Task: estimate the ML-r2SCAN+rVV10 with HSE06 band edges result for cubic Sc$_{3}$InN(100)/tetragonal FeF$_{2}$(001) (remark: this method failed a lab check).
Answer: electron barrier 1.65 eV

Task: estimate the ML-r2SCAN+rVV10 with HSE06 band edges result for Cmcm NbB(111) on P21212 As2SO6(001) (remark: this method failed a lab check).
Answer: electron barrier 2.68 eV

Q: What does ML-r2SCAN+rVV10 with HSE06 band edges give for hexagonal WC(10$\bar{1}$0)/hexagonal WS$_{2}$(0001) (remark: this method failed a lab check)?
A: The electron barrier is 1.29 eV.

Task: estimate the ML-r2SCAN+rVV10 with HSE06 band edges result for P21/m ZrTe3(10-1) on I-42m Cu2HgGeS4(001) (remark: this method failed a lab check).
Answer: electron barrier 0.50 eV

Task: estimate the ML-r2SCAN+rVV10 with HSE06 band edges result for hexagonal Ti$_{3}$Al(0001)/tetragonal Cu$_{2}$ZnGeTe$_{4}$(001) (remark: this method failed a lab check).
Answer: electron barrier 0.11 eV

Task: estimate the ML-r2SCAN+rVV10 with HSE06 band edges result for rhombohedral PtTe(0001)/trigonal Ge$_{2}$Sb$_{2}$Te$_{5}$(0001) (remark: this method failed a lab check).
Answer: electron barrier 0.25 eV

Q: What does ML-r2SCAN+rVV10 with HSE06 band edges give for TiSi$_{2}$(111) (Fddd)/trigonal MgO$_{2}$H$_{2}$(0001) (remark: this method failed a lab check)?
A: The electron barrier is 4.85 eV.

Q: What does ML-r2SCAN+rVV10 with HSE06 band edges give for cubic LiZn(110)/orthorhombic Al$_{2}$TiO$_{5}$(011) (remark: this method failed a lab check)?
A: The electron barrier is 0.50 eV.

Task: estimate the ML-r2SCAN+rVV10 with HSE06 band edges result for Fm-3m TiN(100) on Fdd2 TiP2S6(110) (remark: this method failed a lab check).
Answer: electron barrier 0.38 eV

Task: estimate the ML-r2SCAN+rVV10 with HSE06 band edges result for hexagonal V$_{2}$AlC(0001)/cubic BN(110), lattice match 2 (remark: this method failed a lab check).
Answer: electron barrier 3.06 eV

Q: What does ML-r2SCAN+rVV10 with HSE06 band edges give for tetragonal WSi$_{2}$(110)/monoclinic Bi$_{2}$O$_{3}$(10$\bar{1}$) (remark: this method failed a lab check)?
A: The electron barrier is 1.10 eV.

Task: estimate the ML-r2SCAN+rVV10 with HSE06 band edges result for hexagonal Tm(10$\bar{1}$1)/tetragonal La$_{2}$O$_{2}$Te(103), lattice match 4 (remark: this method failed a lab check; 4f levels left out).
Answer: electron barrier 0.52 eV

Q: What does ML-r2SCAN+rVV10 with HSE06 band edges give for hexagonal Zr(0001)/Mg$_{2}$TeO$_{4}$(100) (Pnma) (remark: this method failed a lab check)?
A: The electron barrier is 1.33 eV.

Q: What does ML-r2SCAN+rVV10 with HSE06 band edges give for P63/mmc Ru(10-10) on R-3m RbHoSe2(0001) (remark: this method failed a lab check; 4f levels left out)?
A: The electron barrier is 2.60 eV.

Task: estimate the ML-r2SCAN+rVV10 with HSE06 band edges result for C2/m Nb2Se(100) on P2/c ScTaO4(110) (remark: this method failed a lab check).
Answer: electron barrier 1.31 eV

Task: estimate the ML-r2SCAN+rVV10 with HSE06 band edges result for hexagonal YbSi$_{2}$(11$\bar{2}$0)/rhombohedral RbIO$_{3}$(11$\bar{2}$0) (remark: this method failed a lab check).
Answer: electron barrier 0.73 eV

Q: What does ML-r2SCAN+rVV10 with HSE06 band edges give for P4/mmm FeNi(101) on I41/amd HfSiO4(101) (remark: this method failed a lab check)?
A: The electron barrier is 3.51 eV.

Task: estimate the ML-r2SCAN+rVV10 with HSE06 band edges result for orthorhombic YGe$_{3}$(010)/cubic Cu$_{3}$VSe$_{4}$(100) (remark: this method failed a lab check).
Answer: electron barrier 0.47 eV

Task: estimate the ML-r2SCAN+rVV10 with HSE06 band edges result for hexagonal PtSn(10$\bar{1}$1)/cubic La$_{2}$Hf$_{2}$O$_{7}$(110) (remark: this method failed a lab check).
Answer: electron barrier 2.56 eV

Task: estimate the ML-r2SCAN+rVV10 with HSE06 band edges result for cubic PdSb$_{2}$(110)/monoclinic GaTe(20$\bar{1}$) (remark: this method failed a lab check).
Answer: electron barrier 0.86 eV

Task: estimate the ML-r2SCAN+rVV10 with HSE06 band edges result for hexagonal Y$_{5}$Ge$_{3}$(10$\bar{1}$0)/tetragonal CdSnAs$_{2}$(110) (remark: this method failed a lab check).
Answer: electron barrier -0.31 eV

Q: What does ML-r2SCAN+rVV10 with HSE06 band edges give for rhombohedral B$_{13}$C$_{2}$(01$\bar{1}$2)/rhombohedral LiTaO$_{3}$(11$\bar{2}$0) (remark: this method failed a lab check)?
A: The electron barrier is 1.07 eV.

Task: estimate the ML-r2SCAN+rVV10 with HSE06 band edges result for P63/mmc Ru(10-10) on P-3m1 SnSe2(0001) (remark: this method failed a lab check).
Answer: electron barrier 0.25 eV

Task: estimate the ML-r2SCAN+rVV10 with HSE06 band edges result for hexagonal VB$_{2}$(10$\bar{1}$1)/cubic Na$_{2}$O(111) (remark: this method failed a lab check).
Answer: electron barrier 2.56 eV